Machine-learning estimates for known or invented materials (not calculations):

Compound	Symmetry	Case	Method	Ionization energy [eV]
V2CuAg2BaO8(10-10)	P-3, no. 147	from the bulk band edges	ML-DFT-HSE06	7.30